Rough figures, taken from calculations and perturbed at random.

At the approximate r2SCAN+rVV10 with HSE06 band edges level, the valence band discontinuity ΔE<sub>v</sub> (positive if higher in the bottom layer) for the 2D heterostructure WS<sub>2</sub>/Cu<sub>2</sub>WS<sub>4</sub> (remark: this method failed a lab check: barrier for holes) is about -0.3 eV.
The approximate r2SCAN+rVV10 with HSE06 band edges data give the valence band discontinuity ΔE<sub>v</sub> (positive if higher in the bottom layer) for the 2D heterostructure ScOBr/BN (remark: this method failed a lab check: barrier for holes) as about 1.44 eV.
According to approximate r2SCAN+rVV10 with HSE06 band edges, the valence band discontinuity ΔE<sub>v</sub> (positive if higher in the bottom layer) for the 2D heterostructure Mo<sub>0.75</sub>W<sub>0.25</sub>S<sub>2</sub>/SiH (remark: this method failed a lab check: barrier for holes) equals 0.8 eV.
Method: approximate r2SCAN+rVV10 with HSE06 band edges; property: valence band discontinuity ΔE<sub>v</sub> (positive if higher in the bottom layer); structure: MoTeS on ZrS2 (remark: this method failed a lab check: barrier for holes); value: -0.2 eV.
Here the valence band discontinuity ΔE<sub>v</sub> (positive if higher in the bottom layer) for the 2D heterostructure Mo<sub>0.5</sub>W<sub>0.5</sub>S<sub>2</sub>/PtS<sub>2</sub> (remark: this method failed a lab check: barrier for holes) is given by approximate r2SCAN+rVV10 with HSE06 band edges as -0.75 eV.
The valence band discontinuity ΔE<sub>v</sub> (positive if higher in the bottom layer) obtained with approximate r2SCAN+rVV10 with HSE06 band edges for the 2D heterostructure MoSe<sub>2</sub>/SnS<sub>2</sub> (remark: this method failed a lab check: barrier for holes) is -1.62 eV.
System: the 2D heterostructure CaI<sub>2</sub>/SnS (remark: this method failed a lab check: barrier for holes); functional: approximate r2SCAN+rVV10 with HSE06 band edges; valence band discontinuity ΔE<sub>v</sub> (positive if higher in the bottom layer): 2.49 eV.
With approximate r2SCAN+rVV10 with HSE06 band edges, the valence band discontinuity ΔE<sub>v</sub> (positive if higher in the bottom layer) for PtSeS on PbFI (remark: this method failed a lab check: barrier for holes) is about 0.2 eV.
